All values below are estimates from a machine-learned model of what the named method would give, not calculations or measurements. Some random noise has been added.

The value we adopt for the estimated HSE06 full dissociation energy (cost of separating the cluster into a vacancy and individual dopants, all neutral) of the Be2AsV cluster in α-germanium is about 2.7 eV.
With exchange and correlation described by estimated HSE06, the E<sub>b</sub> (positive = bound) for neutral pair from neutral constituents for the (Cl<sub>i</sub> + Cl<sub>O</sub>) complex in rhombohedral lanthanum aluminum oxide is about 3.5 eV.
The estimated HSE06 prediction for the Eb (neutral defects, positive means attraction) of a defect pair of a Pd interstitial defect and a Cl interstitial defect in silicon is 0.5 eV.
For an interface between HfGe<sub>2</sub> and Ge(100) containing As occupying one Ge site (remark: an idealized interface), we find the estimated r2SCAN segregation energy (final minus initial energy as the dopant leaves the semiconductor interior for the best interface site) to be -1.76 eV.
For a system consisting of a film of Cr(110) on niobium monoxide-structured NbO(110) with 6.7 atoms/nm² of C at the interface (remark: not checked against measurements), the estimated r2SCAN relaxed work of separation (cost per unit area of detaching the film, with the impurity on the more favourable face) is about 3.2 J/m².
The predicted binding energy (positive if they attract) (between neutral defects) for the Au-Cr pair (AuGe–CrGe) in zinc-blende Si0.5Ge0.5 (alloy in an ordered configuration), using estimated HSE06, is 0.4 eV.
We consider interstitial Mo in the interfacial region of Ta<sub>0.8</sub>Zr<sub>0.2</sub>O<sub>2.4</sub>/SiGe<sub>3</sub>(001) (remark: an idealized interface; a learned potential made the glass), for which the estimated r2SCAN solute segregation energy (energy with the dopant at its preferred interface site less that with it in the semiconductor) is about -0.6 eV.
